Neural-network predictions for known or invented materials (not calculations):

With ML-r2SCAN, we obtain for the (10-11) surface of Li3YSe3 (R-3) a valence band maximum below the vacuum level of 5.2 eV.

Calculations on the (100) surface of AgGaSnSe4 (I-4) with ML-r2SCAN+rVV10 yield a valence band maximum below the vacuum level of 6.0 eV.